{"formula": "ordered WSe0.5S1.5", "sg": "P3m1, trigonal", "xc": "ML-DD-RSH-CAM with spin-orbit coupling", "estimated E_gap [eV]": 1.22}
{"formula": "Zr2TiPdS4O4", "sg": "I41/a", "case": "Pd and Zr on each other's sites, charge: 0", "xc": "ML-DFT-r2SCAN", "antisite pair formation energy (nearby sites) [eV]": 2.69}
{"formula": "(111) SrK2As2O7 surface", "sg": "C2/c, monoclinic", "xc": "ML-r²SCAN+rVV10", "ionisation energy [eV]": 5.72}
{"formula": "orthorhombic ScAlN2(100) [wurtzite (11-20)] with a trigonal Hf2N2S(0001) overlayer", "xc": "ML-r²SCAN+rVV10 with HSE06 band edges", "VBO (Hf2N2S − ScAlN2) [eV]": 0.84}
{"formula": "CoBa2B6O12", "sg": "R-3, rhombohedral", "case": "neutral Co vacancy defect, cobalt-rich environment", "xc": "ML-DFT-r2SCAN", "energy of formation [eV]": 4.56}
{"formula": "PtTe2 monolayer/Ru(10-10) interface", "xc": "ML-r²SCAN+rVV10", "unrelaxed interfacial cleavage energy [J/m^2]": 2.34}
{"formula": "Si3Ir4", "sg": "P42/mnm", "xc": "ML-DFT-HSE06", "estimated E_gap [eV]": 0.00}
{"formula": "(111) I2Pd2P surface", "sg": "C2/c, monoclinic", "xc": "ML-DFT-r2SCAN", "surface energy γ [J/m^2]": 0.20}
{"formula": "Zr4GeC2", "sg": "Cmcm", "xc": "ML-DFT-PBEsol", "ρ(300 K) [μΩ-cm]": 36.4}
{"formula": "melt-quenched amorphous Sb-As-Te (7 at.% As and 4 at.% Te, balance Sb)", "xc": "ML-r²SCAN+rVV10", "remark": "a learned potential made the glass", "gravimetric density [g/cm^3]": 6.05}
{"formula": "melt-quenched amorphous SiZrON (32.4 at.% Si, 3.6 at.% Zr, 48 at.% O and 16 at.% N)", "xc": "ML-r²SCAN with HSE06's shift", "remark": "a learned potential made the glass; this method failed a lab check", "estimated optical band gap E_g from the Tauc plot [eV]": 4.43}
{"formula": "melt-quenched amorphous silicon boron titanium oxide (Si0.59B0.24Ti0.17O1.88)", "xc": "ML-r²SCAN+rVV10", "remark": "a learned potential made the glass", "elastic modulus [GPa]": 51.7}
{"formula": "amorphous Ge0.6Sc0.4O1.1N0.47 deposited on 4H-SiC", "xc": "ML-r²SCAN with hybrid band edges", "remark": "a learned potential made the glass; this method failed a lab check", "CBO (barrier for electrons) [eV]": 0.14}
{"formula": "MoS2 monolayer/Co(10-10) interface", "xc": "ML-r²SCAN+rVV10", "unrelaxed interfacial cleavage energy [J/m^2]": 1.35}
{"formula": "Ia-3 Lu2O3(100) on Fm-3m AgCl(100)", "xc": "ML-r²SCAN+rVV10", "remark": "this method failed a lab check", "work of separation (WoS) [J/m^2]": 1.23}
{"formula": "Cu9Ir2La", "sg": "I41/amd, tetragonal", "xc": "ML-DFT-r2SCAN", "shear modulus of elasticity [GPa]": 50}
{"formula": "Mn9Ti6MgSi5", "sg": "P63/mmc, hexagonal", "xc": "ML-DFT-PBEsol", "shear modulus of elasticity [GPa]": 97}
{"formula": "RhDySr3O6", "sg": "R-3c, rhombohedral", "xc": "ML-DFT-HSE06", "ε_inf": 4.11}
{"formula": "WAl9Mg2Ca2", "sg": "Amm2, orthorhombic", "case": "interchange of one Al atom and one Mg atom, charge: 0", "xc": "ML-DFT-r2SCAN", "antisite pair formation energy (nearby sites) [eV]": 0.43}
{"formula": "(001) In3Se4S surface", "sg": "P1, triclinic", "xc": "ML-r²SCAN+rVV10", "surface energy γ [J/m^2]": 0.26}
{"formula": "Tl(0001)/PbF2(111) (fluorite type)", "xc": "ML-r²SCAN+rVV10 with HSE06 band edges", "n-type barrier height [eV]": 1.72}
{"formula": "Ga4CaS7", "sg": "Pmn21, orthorhombic", "xc": "ML-DFT-r2SCAN", "electron effective mass [m_0]": 0.52}
{"formula": "SrBi2ZrO6", "sg": "R3", "xc": "ML-DFT-r2SCAN", "ε_inf": 4.99}
{"formula": "Gd7YInSn7Pd8", "sg": "P4/mmm", "xc": "ML-DFT-r2SCAN", "free-carrier plasma frequency [eV]": 3.04}